Neural-network predictions for possibly hypothetical materials.

According to ML-r²SCAN, Pt₁₂As₅ (I4/m) has a least unscreened plasma energy over polarisations of 2.9 eV.
According to ML-r²SCAN, SrAcRh (Pnma) has a least unscreened plasma energy over polarisations of 1.9 eV.
According to ML-r²SCAN, Sr₂LaZn (P4mm) has a least unscreened plasma energy over polarisations of 1.3 eV.
At the ML-r²SCAN level, HoPt₂Ge₂ (P3m1) shows a least unscreened plasma energy over polarisations of 3.8 eV.